| Compound | Theory | Remark | n-type Schottky barrier height [eV] |
|---|---|---|---|
| F-43m AlAs(110) contacted by Cmcm Nb2B3(010) | ML-r²SCAN+rVV10 with HSE06 band edges | this method failed a lab check | 1.01 |
| Cmce CoGe2(201) on Fddd Sc2Se3(001) | ML-r²SCAN+rVV10 with HSE06 band edges | this method failed a lab check | 0.34 |
| Cmcm YSi(001) on Pm-3m BaSnO3(110), fit 3 | ML-r²SCAN+rVV10 with HSE06 band edges | this method failed a lab check | -0.72 |
| Pnma Bi2S3(100) contacted by P63/mmc Ho(10-10) | ML-r²SCAN+rVV10 with HSE06 band edges | this method failed a lab check; 4f levels left out | 0.01 |
| R-3 MnTiO3(0001) contacted by Fm-3m Pt(100) | ML-r²SCAN+rVV10 with HSE06 band edges | this method failed a lab check | 1.70 |
| C2/c ZrMo2O8(20-1) contacted by Fm-3m LaSe(100) | ML-r²SCAN+rVV10 with HSE06 band edges | this method failed a lab check | 0.38 |
| P63/mmc Os(0001) on Pnma SrHfO3(010) | ML-r²SCAN+rVV10 with HSE06 band edges | this method failed a lab check | 2.64 |
| Fm-3m SrTe(100) contacted by Fm-3m HfN(100) | ML-r²SCAN+rVV10 with HSE06 band edges | this method failed a lab check | -0.02 |
| F-43m AlAs(100) contacted by Pm-3m MgPd(110) | ML-r²SCAN+rVV10 with HSE06 band edges | this method failed a lab check | 1.01 |
| I41/amd ThCl4(001) contacted by I-43d Cu15Si4(100) | ML-r²SCAN+rVV10 with HSE06 band edges | this method failed a lab check | 1.21 |
| Cmcm TiSi2(001) on R-3m GeSb2Te4(0001) | ML-r²SCAN+rVV10 with HSE06 band edges | this method failed a lab check | -0.07 |
| Amm2 KNbO3(010) contacted by Fd-3m NdPt2(110) | ML-r²SCAN+rVV10 with HSE06 band edges | this method failed a lab check; 4f levels left out | -0.12 |